Note: every value here is a machine-learned estimate of the named method's result; none was calculated or measured. Some random noise has been added.

The E_bind (energy released on pairing) for neutral pair from neutral constituents obtained with ML-predicted HSE06 for Br on N's site next to Zn on Al's site in wurtzite AlN (P63mc) is 5.3 eV.
The ML-predicted HSE06 binding energy (neutral pair from neutral constituents, positive = bound) for Pd on Si's site next to interstitial N in zinc-blende SiGe (F-43m, an ordered alloy) is 1.49 eV.
Applied to Sb on Si's site next to interstitial Cu in diamond cubic Si (Fd-3m), ML-predicted HSE06 gives the binding energy for neutral pair from neutral constituents (positive = bound) as about 0.0 eV.
For the binding energy Eb for neutral pair from neutral constituents (isolated defects minus complex) for the Au(La)-Moᵢ complex in rhombohedral lanthanum aluminum oxide, the ML-predicted HSE06 value is about 7.30 eV.
Our ML-predicted r2SCAN+rVV10 estimate of the work of separation (relaxed, with the impurity staying on whichever surface gives the lower energy) for an interface holding H at 1/2 monolayer coverage between Rh (111) and Sr-terminated SrHfO₃ (101) (remark: this method failed a lab check: a work of adhesion's change between two substrates) is 0.80 J m⁻².
Density functional theory with ML-predicted r2SCAN+rVV10 puts the relaxed interfacial work of separation for Ag (111)/NiSi₂ (111) with an amount of Mg equivalent to 0.29 ML between film and substrate (remark: this method has passed no lab check, and failed one on pairs that react) at about 1.5 J m⁻².
Note that the ML-predicted HSE06 binding energy of the complex (energy cost of separating the pair) for neutral defects for Hf on Si's site next to interstitial Mn in 4H-SiC (P63mc) is 0.1 eV.
We report the ML-predicted r2SCAN relaxed work of separation (cost per unit area of detaching the film, with the impurity on the more favourable face) for the Cu (001)-on-Sr-terminated SrMoO₃ (001) interface carrying N at 10.2 atoms per nm² (remark: not checked against measurements) as 0.04 J m⁻².
ML-predicted r2SCAN | Pt at an interstitial site at an interface site in the LaGe/Ge (100) stack (remark: an idealized interface) | solute segregation energy (energy with the dopant at its preferred interface site less that with it in the semiconductor) | about -2.5 eV
